NbN<sub>3</sub>H<sub>9</sub>F<sub>5</sub> [P2<sub>1</sub>/c, #14] by ML-r²SCAN and r²SCAN+rVV10 -> static k value 5.43
TiBa<sub>3</sub>O<sub>5</sub> [P4/nmm, #129] by ML-r²SCAN -> static k value 31.1
Er<sub>2</sub>SrO<sub>4</sub> [Pnma, #62] by ML-r²SCAN -> static k value 17.7
Sn<sub>2</sub>TaScO<sub>6</sub> [P-1, #2] by ML-r²SCAN+rVV10 -> static k value 34.3
MgSe<sub>3</sub> [P-42<sub>1</sub>m, #113] by ML-r²SCAN and r²SCAN+rVV10 -> static k value 10.9
Sn<sub>4</sub>GaIn<sub>4</sub>Na<sub>5</sub>Po<sub>6</sub> [P-1, #2] by ML-r²SCAN and r²SCAN+rVV10 -> static k value 34.7
RbNdS<sub>2</sub>O<sub>8</sub> [P-1, #2] by ML-r²SCAN -> static k value 7.7
SnFe<sub>2</sub>Se<sub>5</sub> [P2<sub>1</sub>/c, #14] by ML-r²SCAN+rVV10 -> static k value 15.4